Estimates, from a fitted model

ML-estimated formation enthalpy [eV/atom]
Ca1 H12 O10 Se1 is -1.22
cubic silver monohydride (Fm-3m) is 0.19
Ce1 F4 Li1 is -4.02
Sc2Sr is -0.02
Cu2 Nd2 Sc1 is -0.21
Cl6 I1 K3 Na1 Y1 is -2.27
Ga1 Si2 Ti1 is -0.44
Cr3 Ir2 is -0.12
Cs2Co3Pb2Br12 is -1.09
SrPtF6 is -2.54
Cr0.87W0.13 is 0.07
Co2 Cr1 Ge1 is -0.22
ScSi2Ag3O7 is -2.26
monoclinic F1 Lu1 Se1 (P21/c) is -3.05
SiS (P63/mmc) is -0.58
Pd1 W1 is -0.02
Au1 Nd3 O6 is -2.91
dicesium manganese tetrachloride is -2.06
Br1 O1 Tb1 is -3.27
F6 Ti1 Zn1 is -3.26
indium trichloride is -1.40
bromine(I) fluoride is -0.58
La3 O8 Ta1 is -3.64
Co5Si3 is -0.45